Estimates for ideal, clean interfaces

R-3m Pt2Te3(0001) on I41/a ZrGeO4(001) by ML-predicted r2SCAN+rVV10 (remark: this method failed a lab check: work of separation) => W_sep 0.4 J m⁻²
tetragonal HfSiO₄ (110) deposited on monoclinic SrGa₄O₇ (100) by ML-predicted r2SCAN+rVV10 => W_sep 1.3 J m⁻²
monoclinic Ta₂Se₃ (101̄) deposited on tetragonal SrO₂ (001) by ML-predicted r2SCAN+rVV10 (remark: this method failed a lab check: work of separation) => W_sep 0.3 J m⁻²
orthorhombic Pd₃Te₂ (021) deposited on hexagonal Ti (101̄1) by ML-predicted r2SCAN+rVV10 => W_sep 3.7 J m⁻²
orthorhombic SrSnO₃ (010) deposited on cubic AlAs (100) by ML-predicted r2SCAN+rVV10 => W_sep 2.4 J m⁻²
tetragonal Ir₃Si (001) deposited on cubic Ta (110) by ML-predicted r2SCAN+rVV10 => W_sep 6.5 J m⁻²
Pm-3m FeRh(110) on Pm-3m YPd3(100) by ML-predicted r2SCAN+rVV10 => W_sep 3.6 J m⁻²
tetragonal SrAu₂O₄ (110) deposited on cubic KH (110) by ML-predicted r2SCAN+rVV10 => W_sep 1.8 J m⁻²
rhombohedral NaYS₂ (101̄4) deposited on cubic ZnS (110) by ML-predicted r2SCAN+rVV10 => W_sep 0.7 J m⁻²
tetragonal CuGaS₂ (101) deposited on orthorhombic ZrO₂ (210) by ML-predicted r2SCAN+rVV10 => W_sep 1 J m⁻²
Fm-3m LaS(100) on R-3m Bi(01-12) by ML-predicted r2SCAN+rVV10 => W_sep 1.2 J m⁻²
cubic HfB₁₂ (110) deposited on cubic RuAl (110) by ML-predicted r2SCAN+rVV10 => W_sep 5.2 J m⁻²
cubic Ir₂P (111) deposited on monoclinic LaNbO₄ (110) by ML-predicted r2SCAN+rVV10 (remark: this method failed a lab check: work of separation) => W_sep 1.1 J m⁻²
trigonal Ta₂N (112̄1̄) deposited on tetragonal ZnF₂ (101) by ML-predicted r2SCAN+rVV10 (remark: this method failed a lab check: work of separation) => W_sep 1.8 J m⁻²
Fm-3m ThO2(110) on I-42d CuAlS2(101) by ML-predicted r2SCAN+rVV10 => W_sep 1.1 J m⁻²
Au(001) on MgB2(10−11) (aluminium diboride structure) by ML-predicted r2SCAN+rVV10 (remark: this method has passed no lab check, and failed one on pairs that react) => W_sep 2.5 J m⁻²
P63/mmc PtSb(10-11) on I41/amd ZrSiO4(100) by ML-predicted r2SCAN+rVV10 (remark: this method failed a lab check: work of separation) => W_sep 0.7 J m⁻²
tetragonal Ta₂B (001) deposited on rhombohedral Ni₃S₂ (101̄1) by ML-predicted r2SCAN+rVV10 => W_sep 3.7 J m⁻²
F-43m ZnSe(110) on P-4m2 InGaP2(100) [zincblende (110)] by ML-predicted r2SCAN+rVV10 => W_sep 1.4 J m⁻²
cubic Ge (100) deposited on cubic MnSe (100) by ML-predicted r2SCAN+rVV10 => W_sep 1 J m⁻²
Pt (111) on calcium hexaboride-type LaB₆ (111) by ML-predicted r2SCAN+rVV10 (remark: this method has passed no lab check, and failed one on pairs that react) => W_sep 3.3 J m⁻²
tetragonal NbGa₃ (112) deposited on cubic RuAl (110) by ML-predicted r2SCAN+rVV10 => W_sep 3.8 J m⁻²
I-4 ZnGa2Se4(100) on P-4m2 AlInP2(001) [zincblende (100)] by ML-predicted r2SCAN+rVV10 => W_sep 0.4 J m⁻²
P63/mmc Cr2AlC(0001) on Im-3m V(111) by ML-predicted r2SCAN+rVV10 => W_sep 5.1 J m⁻²
P213 CoSi(111) on Pm-3m TiIr3(111) by ML-predicted r2SCAN+rVV10 => W_sep 4.4 J m⁻²
RuAl (110) on MnP-type NiSi (210) by ML-predicted r2SCAN+rVV10 (remark: this method has passed no lab check, and failed one on pairs that react) => W_sep 3.7 J m⁻²
Pm-3m LaMg(100) on Cmc21 BaZnF4(010) by ML-predicted r2SCAN+rVV10 (remark: this method failed a lab check: work of separation) => W_sep 0.6 J m⁻²
hexagonal Zr₃Al₃C₅ (0001) deposited on hexagonal Dy (101̄0) by ML-predicted r2SCAN+rVV10 => W_sep 2.9 J m⁻²
cubic Mo (111) deposited on trigonal MgBr₂ (0001) by ML-predicted r2SCAN+rVV10 (remark: this method failed a lab check: work of separation) => W_sep 0.5 J m⁻²
hexagonal MgB₂ (101̄1) deposited on rhombohedral NaScO₂ (0001) by ML-predicted r2SCAN+rVV10 (remark: this method failed a lab check: work of separation) => W_sep 0.4 J m⁻²
hexagonal WC (112̄0) deposited on tetragonal ZrH₂ (101) by ML-predicted r2SCAN+rVV10 => W_sep 3.6 J m⁻²
orthorhombic Ir₃Si₄ (100) deposited on orthorhombic PdGe (011) by ML-predicted r2SCAN+rVV10 => W_sep 3.1 J m⁻²